Estimated by a model fitted to DFT

With ML-estimated r2SCAN+rVV10, we obtain for the cubic NiAl(110)/rhombohedral RbLaO₂(101̄4) interface (remark: this method failed a lab check: work of separation) a work of separation of 1 J/m².
With ML-estimated r2SCAN+rVV10, we obtain for Cmcm FeAl6(001) on Im-3m W(110) a work of separation of 4.5 J/m².
With ML-estimated r2SCAN+rVV10, we obtain for the interface between Cu₃Au(111) and orthorhombic perovskite-type LaInO₃(010) (remark: this method failed a lab check: a work of adhesion's change between two substrates) a work of separation of 1.9 J/m².
With ML-estimated r2SCAN+rVV10, we obtain for Fm-3m Al(100) on P-4m2 CdZnTe2(001) [zincblende (100)] (remark: this method failed a lab check: work of separation) a work of separation of 0.6 J/m².
With ML-estimated r2SCAN+rVV10, we obtain for the CsCl-type TiTc(110)/tetragonal Pr₂O₂Te(103) interface (remark: this method failed a lab check: work of separation) a work of separation of 2 J/m².
With ML-estimated r2SCAN+rVV10, we obtain for the monoclinic V₂O₅(001)/spinel ZnRh₂O₄(100) interface a work of separation of 0.8 J/m².
With ML-estimated r2SCAN+rVV10, we obtain for the hexagonal Ru₇B₃(101̄0)/cubic ThN(100) interface a work of separation of 3.8 J/m².
Calculations on the orthorhombic perovskite SrNbO₃(010)/trigonal SrMg₂Bi₂(0001) interface with ML-estimated r2SCAN+rVV10 (remark: this method failed a lab check: work of separation) yield a work of separation of 1.3 J/m².